Estimates for ideal, clean interfaces

formula, functional, remark, result
Cmcm Nb2B3(010) on P-62m SrAs(10-10), estimated r2SCAN+rVV10, this method failed a lab check: work of separation, work per unit area to separate the interface into two free surfaces 2 J/m2
Ni(111) deposited on TiO2(001) (brookite type), estimated r2SCAN+rVV10, this method failed a lab check: a work of adhesion's change between two substrates, reversible work per unit area to separate the interface into two free surfaces 1.4 J/m2
monoclinic ZnWO4(110) with a cubic Ta(100) overlayer, estimated r2SCAN+rVV10, this method failed a lab check: work of separation, work per unit area to separate the interface into two free surfaces 3.5 J/m2
orthorhombic Cr3C(001) with a tetragonal Ta2Ni(101) overlayer, estimated r2SCAN+rVV10, -, work per unit area to separate the interface into two free surfaces 5.6 J/m2
Pm-3m ScRh3(110) on R-3m SnSb2Te4(0001), estimated r2SCAN+rVV10, this method failed a lab check: work of separation, work per unit area to separate the interface into two free surfaces 2.6 J/m2
orthorhombic Pd3S(001) with a cubic YbIn(100) overlayer, estimated r2SCAN+rVV10, -, work per unit area to separate the interface into two free surfaces 3.2 J/m2
monoclinic MgV2O6(001) with a cubic ScNi2(110) overlayer, estimated r2SCAN+rVV10, this method failed a lab check: work of separation, work per unit area to separate the interface into two free surfaces 2.4 J/m2
Im-3m Cr(110) on R-3m B(11-20), estimated r2SCAN+rVV10, this method failed a lab check: work of separation, work per unit area to separate the interface into two free surfaces 3.8 J/m2
orthorhombic Nb3B4(001) with a cubic Mo3Si(110) overlayer, estimated r2SCAN+rVV10, -, work per unit area to separate the interface into two free surfaces 4.6 J/m2
cubic Cu(110) with a cubic ScNi2(111) overlayer, estimated r2SCAN+rVV10, -, work per unit area to separate the interface into two free surfaces 3.5 J/m2
hexagonal Ru(0001) with a monoclinic CuAl(001) overlayer, estimated r2SCAN+rVV10, -, work per unit area to separate the interface into two free surfaces 3.9 J/m2
orthorhombic ThS2(001) with a cubic RuAl(111) overlayer, estimated r2SCAN+rVV10, this method failed a lab check: work of separation, work per unit area to separate the interface into two free surfaces 2.8 J/m2